Estimated by a model fitted to DFT

{"formula": "wurtzite AlN", "sg": "P63mc", "case": "As on N's site next to interstitial H", "xc": "ML-predicted HSE06", "remark": "shallow levels aren't counted", "transition level above valence band (+2/+1) [eV]": 0.51}
{"formula": "c-indium oxide", "case": "Re–K defect pair (Re(In)–K(i))", "xc": "ML-predicted HSE06", "remark": "shallow levels aren't counted", "transition level above valence band (+4/+3) [eV]": 1.53}
{"formula": "beta-Si3N4", "sg": "P63/m", "case": "In on Si's site next to interstitial C", "xc": "surrogate HSE06", "remark": "shallow levels aren't counted", "transition level above valence band (-1/-2) [eV]": 4.19}
{"formula": "InGaZnO4 (IGZO)", "sg": "P2/m", "case": "Ag–Na defect pair (Ag(In)–Na(Ga)), alloy in an ordered configuration", "xc": "estimated HSE06", "remark": "shallow levels aren't counted", "transition level above valence band (-3/-4) [eV]": 2.24}
{"formula": "diamond-cubic germanium", "case": "F–Si defect pair (F(Ge)–Si(Ge))", "xc": "ML-predicted HSE06", "remark": "shallow levels aren't counted", "transition level above valence band (+1/0) [eV]": 0.42}
{"formula": "wurtzite GaN", "sg": "P63mc", "case": "Sr on Ga's site next to interstitial N", "xc": "surrogate HSE06", "remark": "shallow levels aren't counted", "transition level above valence band (-1/-2) [eV]": 3.17}
{"formula": "beta-Ga2O3", "sg": "C2/m", "case": "Li on Ga's site next to a vacancy of Ga", "xc": "ML-estimated HSE06", "remark": "shallow levels aren't counted", "transition level above valence band (0/-1) [eV]": 1.77}
{"formula": "periclase (magnesium oxide)", "case": "In–Sn defect pair (In(Mg)–Sn(Mg))", "xc": "ML-predicted HSE06", "remark": "shallow levels aren't counted", "transition level above valence band (0/-1) [eV]": 6.15}
{"formula": "hafnon (hafnium silicate)", "case": "Al–Zn defect pair (Al(Si)–Zn(Si))", "xc": "surrogate HSE06", "remark": "shallow levels aren't counted", "transition level above valence band (+1/0) [eV]": 0.42}
{"formula": "monoclinic hafnium oxide", "case": "Sn–Cr defect pair (Sn(Hf)–Cr(i))", "xc": "estimated HSE06", "remark": "shallow levels aren't counted", "transition level above valence band (-2/-3) [eV]": 5.37}
{"formula": "zinc-blende GaAs", "sg": "F-43m", "case": "Nb on Ga's site next to interstitial F", "xc": "ML-HSE06", "remark": "shallow levels aren't counted", "transition level above valence band (+1/0) [eV]": 0.73}
{"formula": "cubic yttrium oxide", "sg": "Ia-3", "case": "Cl–vacancy defect pair (Cl(O)–V(O))", "xc": "ML-HSE06", "remark": "shallow levels aren't counted", "transition level above valence band (+3/+2) [eV]": 3.03}